Surrogate-model predictions

Crystal; Space group; Case; Functional; Result
InGaZnO4; P2/m; Hf on Ga's site next to interstitial H, an ordered alloy; ML-predicted HSE06; association energy (Hf_Ga^{+1} + H_i^{+1} -> (Hf_Ga-H_i)^{+2}, isolated defects minus complex) -0.14 eV
wurtzite GaN; P63mc; B on Ga's site next to Ni on Ga's site; ML-estimated HSE06; association energy (Fermi level at the valence band maximum, isolated defects minus complex) 0.26 eV
HfZrO4; Pc; Al on Zr's site next to W on Hf's site, an ordered alloy; ML-HSE06; association energy (Fermi level at the host's own trapped hole's level, isolated defects minus complex) 0.17 eV
hexagonal La2O3; P-3m1, trigonal; barium dopant on a lanthanum site neighboring a tantalum dopant on a lanthanum site (BaLa–TaLa); ML-HSE06; association energy (Ba_La^{-1} + Ta_La^{-2} -> (Ba_La-Ta_La)^{-3}, isolated defects minus complex) 0.03 eV